ML estimates for materials that may not exist.

ML-r²SCAN run on tetragonal Ti4InSnAu4 [P4/mbm, No. 127] finished: plasma frequency = 2.45 eV
ML-r2SCAN+rVV10 run on Ba8TiAu3 [R-3m] finished: plasma frequency = 1.66 eV
ML-r2SCAN+rVV10 run on monoclinic Ca6S5 [C2/m, No. 12] finished: plasma frequency = 1.73 eV
ML-r²SCAN run on RuWN3O3 [Imm2] finished: plasma frequency = 2.34 eV
ML-r²SCAN run on orthorhombic Al2Ru3Zn [Cmmm, No. 65] finished: plasma frequency = 6.29 eV
ML-r2SCAN+U run on monoclinic RbNiTc2O8 [C2/m, No. 12] finished: plasma frequency = 0.67 eV
ML-r²SCAN run on tetragonal NAu3Al2 [P4/mmm, No. 123] finished: plasma frequency = 5.80 eV
ML-r²SCAN run on tetragonal Y5GaBi [P4/mmm, No. 123] finished: plasma frequency = 2.48 eV